Machine-learning estimates (not calculations):

cubic Laves phase PrPt₂(111)/tetragonal Cu₂S(101) stack by ML-r2SCAN+rVV10 with HSE06 band edges (remark: this method failed a lab check; 4f levels left out) → n-type Schottky barrier 0.49 eV
MAX-phase Ti₂GaN(0001)/monoclinic Nb₂O₅(111) stack by ML-r2SCAN+rVV10 with HSE06 band edges (remark: this method failed a lab check) → n-type Schottky barrier 0.25 eV
orthorhombic Nb₃B₄(101)/orthorhombic Ca₂SnO₄(101) stack by ML-r2SCAN+rVV10 with HSE06 band edges (remark: this method failed a lab check) → n-type Schottky barrier 0.72 eV
hexagonal NbSi₂(10-10)/cubic Bi₄Si₃O₁₂(110) stack by ML-r2SCAN+rVV10 with HSE06 band edges (remark: this method failed a lab check) → n-type Schottky barrier 1.93 eV
cubic YMg(100)/rhombohedral Th₃N₄(0001) stack by ML-r2SCAN+rVV10 with HSE06 band edges (remark: this method failed a lab check) → n-type Schottky barrier 0.42 eV
tetragonal Mo₅Ge₃(110)/orthorhombic GeAsSe(001) stack by ML-r2SCAN+rVV10 with HSE06 band edges (remark: this method failed a lab check) → n-type Schottky barrier 1.15 eV
fcc Rh(100)/rhombohedral RbHoSe₂(10-14) stack by ML-r2SCAN+rVV10 with HSE06 band edges (remark: this method failed a lab check; 4f levels left out) → n-type Schottky barrier 0.89 eV
hexagonal Hf₅Al₃N(10-10)/cubic ZnSe(110) stack by ML-r2SCAN+rVV10 with HSE06 band edges (remark: this method failed a lab check) → n-type Schottky barrier 0.34 eV
cubic TiN(100)/hexagonal WSe₂(0001) stack by ML-r2SCAN+rVV10 with HSE06 band edges (remark: this method failed a lab check) → n-type Schottky barrier 0.23 eV
P63/mmc Mo2GaC(0001) on I4/mmm Sr2TiO4(001) by ML-r2SCAN+rVV10 with HSE06 band edges (remark: this method failed a lab check) → n-type Schottky barrier 0.02 eV
cubic TiN(100)/monoclinic ZnSiO₃(010) stack by ML-r2SCAN+rVV10 with HSE06 band edges (remark: this method failed a lab check) → n-type Schottky barrier 0.98 eV
cubic YPd₃(111)/rhombohedral Sr₃P₂O₈(0001) stack by ML-r2SCAN+rVV10 with HSE06 band edges (remark: this method failed a lab check) → n-type Schottky barrier 3.13 eV
tetragonal Ta₂Se(001)/half-Heusler HoNiSb(110) stack by ML-r2SCAN+rVV10 with HSE06 band edges (remark: this method failed a lab check; 4f levels left out) → n-type Schottky barrier 0.20 eV
P63/mmc Dy(10-11) on C2/m SrBi2O4(100) by ML-r2SCAN+rVV10 with HSE06 band edges (remark: this method failed a lab check; 4f levels left out) → n-type Schottky barrier 0.26 eV
cubic ScPd₃(110)/hexagonal CrSi₂(10-10) stack by ML-r2SCAN+rVV10 with HSE06 band edges (remark: this method failed a lab check) → n-type Schottky barrier 1.16 eV
α-Ti₂Se(100)/tetragonal HfO₂(001) stack by ML-r2SCAN+rVV10 with HSE06 band edges (remark: this method failed a lab check) → n-type Schottky barrier 1.27 eV
fcc Pd(100)/cubic NaCl(100) stack, fit 2 by ML-r2SCAN+rVV10 with HSE06 band edges (remark: this method failed a lab check) → n-type Schottky barrier 2.63 eV
orthorhombic Pd₃B(001)/cubic C(110) stack, fit 2 by ML-r2SCAN+rVV10 with HSE06 band edges (remark: this method failed a lab check) → n-type Schottky barrier 4.28 eV
fcc Au(111)/tetragonal BaHfN₂(001) stack by ML-r2SCAN+rVV10 with HSE06 band edges (remark: this method failed a lab check) → n-type Schottky barrier 1.83 eV
I4/mmm In(001) on Pnma BaCu2Se2(101) by ML-r2SCAN+rVV10 with HSE06 band edges (remark: this method failed a lab check) → n-type Schottky barrier 0.90 eV
monoclinic CuAl(001)/antifluorite Na₂Te(111) stack by ML-r2SCAN+rVV10 with HSE06 band edges (remark: this method failed a lab check) → n-type Schottky barrier 0.73 eV
monoclinic MoO₂(010)/orthorhombic GeSe(001) stack by ML-r2SCAN+rVV10 with HSE06 band edges (remark: this method failed a lab check) → n-type Schottky barrier 1.17 eV
orthorhombic SrSn(001)/cubic BaZrO₃(100) stack by ML-r2SCAN+rVV10 with HSE06 band edges (remark: this method failed a lab check) → n-type Schottky barrier 0.68 eV
bcc K(110)/TiSi2-type RuAl₂(001) stack by ML-r2SCAN+rVV10 with HSE06 band edges (remark: this method failed a lab check) → n-type Schottky barrier 0.77 eV